Output of a DFT surrogate for real and hypothetical materials:

Mg6Cd2SeS7 in I4/mmm by ML-r2SCAN => ε_elec from r2SCAN 5.74
MnGa2SeO6 in C2/c by ML-r2SCAN+U and HSE06 => high-frequency dielectric constant 3.65
CsH2S3 in P1 by ML-r2SCAN and r2SCAN+rVV10 => high-frequency dielectric constant 3.26
AlMo4Te4Se4 in P1 by ML-r2SCAN => ε_elec from r2SCAN 12.9